A fitted model's guesses for known or invented materials (not simulated directly).

ML-r2SCAN+U predicts that triclinic CaVP2O8 (#2) has a hole mass of 7.9 m_e.

ML-r2SCAN predicts that rhombohedral WSr3O6 (#148) has a hole mass of 6.1 m_e.

ML-r2SCAN+rVV10 gives NH4F (P63mc) a hole mass of 5.9 m_e.

ML-r2SCAN gives Hf2TiGeO8 (I-4) a hole mass of 3.19 m_e.

ML-HSE06 with spin-orbit coupling where it matters, averaged at 300 K, over all directions predicts that tetragonal SnTmS3 (#84) (carriers: holes) has a mean hole mass in HSE06 of 1.14 mₑ.

ML-r2SCAN gives rhombohedral GeMgS2 (#166) a hole mass of 0.49 m_e.

ML-r2SCAN+rVV10 gives Mg2(SO4)S (I41/amd) a hole mass of 2.12 m_e.

ML-r2SCAN+rVV10 predicts that rhombohedral HAs (#166) has a hole mass of 0.45 m_e.

ML-r2SCAN+rVV10 gives Ga2GeI8 (Cm) a hole mass of 2.10 m_e.

ML-r2SCAN+U gives triclinic Cu2K4O3 (#2) a hole mass of 15.5 m_e.

ML-r2SCAN+rVV10 gives monoclinic HgNpLi2RbCl9 (#4) a hole mass of 15.7 m_e.

ML-r2SCAN+rVV10 gives Ac2La2InGa3N8 (P-1) a hole mass of 1.29 m_e.

ML-r2SCAN+rVV10 gives tetragonal AgCdZnPSe6 (#115) a hole mass of 1.14 m_e.

ML-r2SCAN+rVV10 gives monoclinic C15H10AgN5I4 (#4) a hole mass of 3.4 m_e.

ML-r2SCAN+rVV10, averaged at 300 K gives monoclinic Al7Y24BN32 (#6) a mean hole mass of 1.35 mₑ.

ML-r2SCAN+rVV10 gives monoclinic HgSr2Ba3S6 (#12) a hole mass of 1.72 m_e.

ML-r2SCAN predicts that monoclinic Ni3SiO5 (#12) has a hole mass of 3.3 m_e.

ML-r2SCAN predicts that orthorhombic ordered Hf0.75Ti0.25Mg4N4 (#63) has a hole mass of 1.57 m_e.

ML-r2SCAN+rVV10 gives monoclinic ordered BeBr0.5Cl1.5 (#8) a hole mass of 4.7 m_e.

ML-HSE06 with spin-orbit coupling where it matters, averaged at 300 K, over all directions gives tetragonal Al5AgSe8 (#111) a mean hole mass in HSE06 of 1.22 mₑ.

ML-r2SCAN+rVV10 gives C12H10Br3N2Al (P-1) a hole mass of 6.0 m_e.

ML-r2SCAN predicts that tetragonal NaI (#127) has a hole mass of 1.34 m_e.

ML-r2SCAN predicts that triclinic Sn2GeOsS4 (#1) has a hole mass of 1.04 m_e.

ML-r2SCAN gives orthorhombic Al2GeS3 (#36) a hole mass of 0.77 m_e.

ML-r2SCAN+U predicts that RaYCoO4 (I4mm) has a hole mass of 4.4 m_e.

ML-r2SCAN predicts that triclinic Tl2TiBO2F7 (#2) has a hole mass of 2.83 m_e.

ML-r2SCAN+rVV10 predicts that monoclinic Pb3V2O8 (#15) has a hole mass of 2.07 m_e.

ML-r2SCAN+rVV10 predicts that tetragonal RbIBr (#139) has a hole mass of 1.80 m_e.

ML-r2SCAN+rVV10 gives triclinic C9H19B10N (#2) a hole mass of 14.1 m_e.

ML-r2SCAN gives trigonal Ba3Ge6Te9N4 (#143) a hole mass of 0.81 m_e.

ML-r2SCAN predicts that tetragonal GeTe2 (#92) has a hole mass of 0.68 m_e.

ML-r2SCAN predicts that tetragonal W4TbNa5O16 (#88) has a hole mass of 13.4 m_e.